{"formula": "hexagonal WSeS", "sg": "P-6m2", "case": "selenium-on-tungsten antisite defect", "xc": "ML-hybrid DFT (HSE06)", "remark": "further charges may be stable", "transition level above valence band (+1/0) [eV]": 0.2}
{"formula": "rhombohedral WLa6O12", "sg": "R-3", "case": "oxygen self-interstitial", "xc": "ML-hybrid DFT (HSE06)", "remark": "further charges may be stable", "transition level above valence band (+1/0) [eV]": 1.0}
{"formula": "cubic Cd7HgTe8", "sg": "F-43m", "case": "chromium on the cadmium site", "xc": "ML-hybrid DFT (HSE06)", "remark": "further charges may be stable", "transition level above valence band (+1/0) [eV]": 0.1}
{"formula": "monoclinic Cd3TeSe2", "sg": "Cc", "case": "cadmium self-interstitial", "xc": "ML-r2SCAN+rVV10 with HSE06 band edges", "remark": "further charges may be stable", "transition level above valence band (+1/0) [eV]": 1.4}
{"formula": "cubic Ca3GeO", "sg": "Pm-3m", "case": "cobalt on the germanium site", "xc": "ML-hybrid DFT (HSE06)", "remark": "further charges may be stable", "transition level above valence band (+1/0) [eV]": 0.0}
{"formula": "orthorhombic Al2Mg14SrP12", "sg": "Pnnm", "case": "phosphorus self-interstitial", "xc": "ML-r2SCAN with HSE06 band edges", "remark": "further charges may be stable", "transition level above valence band (+1/0) [eV]": 0.8}
{"formula": "PdGeS3", "sg": "C2/m", "case": "N on S's site", "xc": "ML-hybrid DFT (HSE06)", "remark": "further charges may be stable", "transition level above valence band (+1/0) [eV]": 0.3}
{"formula": "monoclinic MoErO4Cl", "sg": "C2/m", "case": "zirconium on the erbium site", "xc": "ML-r2SCAN with HSE06 band edges", "remark": "further charges may be stable; 4f levels left out", "transition level above valence band (+1/0) [eV]": 2.6}
{"formula": "orthorhombic Sr3P4", "sg": "Fdd2", "case": "germanium on the phosphorus site", "xc": "ML-r2SCAN+rVV10 with HSE06 band edges", "remark": "further charges may be stable", "transition level above valence band (+1/0) [eV]": 0.3}
{"formula": "monoclinic Ti2Al2O7", "sg": "C2/m", "case": "oxygen self-interstitial", "xc": "ML-hybrid DFT (HSE06)", "remark": "further charges may be stable", "transition level above valence band (+1/0) [eV]": 1.6}
{"formula": "NaMnVO4", "sg": "Pnma", "case": "O vacancy", "xc": "ML-r2SCAN with HSE06 band edges", "remark": "further charges may be stable", "transition level above valence band (+1/0) [eV]": 2.5}
{"formula": "hexagonal Al4SiC4", "case": "silicon-on-aluminum antisite defect", "xc": "ML-r2SCAN with HSE06 band edges", "remark": "further charges may be stable", "transition level above valence band (+1/0) [eV]": 1.9}
{"formula": "Cs4Mg3H10", "sg": "Cmce", "case": "Sc on Mg's site", "xc": "ML-DD-RSH-CAM", "remark": "further charges may be stable", "transition level above valence band (+1/0) [eV]": 3.6}
{"formula": "tetragonal InAgGeTe4", "sg": "I-4", "case": "phosphorus on the germanium site", "xc": "ML-hybrid DFT (HSE06)", "remark": "further charges may be stable", "transition level above valence band (+1/0) [eV]": 0.9}
{"formula": "monoclinic Zr2TiCa3N6", "sg": "C2/m", "case": "hydrogen at an interstitial site", "xc": "ML-hybrid DFT (HSE06)", "remark": "further charges may be stable", "transition level above valence band (+1/0) [eV]": 1.3}
{"formula": "hexagonal WTe2", "sg": "P6_3/mmc", "case": "fluorine on the tellurium site", "xc": "ML-r2SCAN+rVV10 with HSE06 band edges", "remark": "further charges may be stable", "transition level above valence band (+1/0) [eV]": 0.6}
{"formula": "monoclinic NaSbO2", "sg": "Cc", "case": "antimony vacancy", "xc": "ML-r2SCAN with HSE06 band edges", "remark": "further charges may be stable", "transition level above valence band (+1/0) [eV]": 0.5}
{"formula": "tetragonal MgCs2H4", "sg": "I4/mmm", "case": "scandium on the magnesium site", "xc": "ML-r2SCAN with HSE06 band edges", "remark": "further charges may be stable", "transition level above valence band (+1/0) [eV]": 2.8}
{"formula": "Ca2Ge7O16", "sg": "P-4b2", "case": "Mg on Ca's site", "xc": "ML-hybrid DFT (HSE06)", "remark": "further charges may be stable", "transition level above valence band (+1/0) [eV]": 0.9}
{"formula": "trigonal Mg2SrN2", "sg": "P-3m1", "case": "gadolinium on the strontium site", "xc": "ML-hybrid DFT (HSE06)", "remark": "further charges may be stable; 4f levels left out", "transition level above valence band (+1/0) [eV]": 2.9}
{"formula": "tetragonal AlZn3As3", "sg": "P-4m2", "case": "arsenic-on-zinc antisite defect", "xc": "ML-r2SCAN+rVV10 with HSE06 band edges", "remark": "further charges may be stable", "transition level above valence band (+1/0) [eV]": 0.6}
{"formula": "monoclinic InCd2LiSb4", "sg": "Pc", "case": "erbium on the cadmium site", "xc": "ML-hybrid DFT (HSE06)", "remark": "further charges may be stable; 4f levels left out", "transition level above valence band (+1/0) [eV]": 0.6}
{"formula": "CdCa2S3", "sg": "P-3m1", "case": "N on S's site", "xc": "ML-r2SCAN with HSE06 band edges", "remark": "further charges may be stable", "transition level above valence band (+1/0) [eV]": 0.7}
{"formula": "cubic Al7MgLiP8", "sg": "F-43m", "case": "phosphorus vacancy", "xc": "ML-hybrid DFT (HSE06)", "remark": "further charges may be stable", "transition level above valence band (+1/0) [eV]": 1.9}